Surrogate-model predictions

compound  method  remark  result
Ni3P(110) grown on Ba2ZnN2(101)  ML-r²SCAN+rVV10  this method failed a lab check: work of separation  separation work 0.8 J/m²
Ta(110) in contact with cubic perovskite-type KMgF3(110)  ML-r²SCAN+rVV10  this method failed a lab check: a work of adhesion's change between two substrates  ideal work of separation (W_sep) 0.8 J/m²
SiS2(110) grown on Ba2HfS4(001)  ML-r²SCAN+rVV10  -  separation work 0.2 J/m²
Zn(0001) grown on ScTe(10-10)  ML-r²SCAN+rVV10  -  separation work 0.5 J/m²
Pd(100) grown on NdB6(111)  ML-r²SCAN+rVV10  -  separation work 3.1 J/m²
Ti6O(0001) grown on ZrSe2(0001)  ML-r²SCAN+rVV10  this method failed a lab check: work of separation  separation work 2.3 J/m²
Pmmn TaNi3(001) on I4/mmm MoSi2(101)  ML-r²SCAN+rVV10  -  separation work 4.5 J/m²
Nb5B6(010) grown on In(001)  ML-r²SCAN+rVV10  -  separation work 3.3 J/m²
Ba3SnO(100) grown on hexagonal YSi2(10-10)  ML-r²SCAN+rVV10  -  separation work 1.4 J/m²
YNi2(110) grown on HgPo(110)  ML-r²SCAN+rVV10  -  separation work 2.7 J/m²
TaB2(0001) grown on Co2MnGa(110)  ML-r²SCAN+rVV10  -  separation work 5 J/m²
Ag(111) in contact with rock salt-type NbN(001)  ML-r²SCAN+rVV10  this method has passed no lab check, and failed one on pairs that react  ideal work of separation (W_sep) 1.6 J/m²
ZrSi2(021) grown on Sb(0001)  ML-r²SCAN+rVV10  -  separation work 0.7 J/m²
TiSi2(001) (Fddd) grown on tetragonal PbTiO3(100)  ML-r²SCAN+rVV10  this method failed a lab check: work of separation  separation work 1.7 J/m²
P63/mmc Ta4AlC3(0001) on Fddd BaAu2P4(001)  ML-r²SCAN+rVV10  this method failed a lab check: work of separation  separation work 3.4 J/m²
W2C(010) grown on Cu3Au(110)  ML-r²SCAN+rVV10  -  separation work 3.6 J/m²